Surrogate-model predictions

We ran ML-HSE06 on the Mn-B pair (Mnᵢ–B_{Hf}) in monoclinic HfO₂ (#14) and found that its Eb ((B_{Hf}-Mnᵢ)⁻ formed from B_{Hf}⁻ + Mnᵢ⁰, energy cost of separating the pair) is 1.63 eV. When the Mg-B pair (MgSi–BC) in 4H-SiC is calculated with estimated HSE06, the Eb ((B_{C}-Mg_{Si})³⁻ formed from B_{C}⁻ + Mg_{Si}²⁻, energy cost of separating the pair) is -1.76 eV. When the N-Ge pair (NO–GeAl) in theta-Al₂O₃ (#12) is calculated with ML-predicted HSE06, the Eb ((Ge_{Al}-N_{O})²⁻ formed from Ge_{Al}⁻ + N_{O}⁻, energy cost of separating the pair) is -0.32 eV.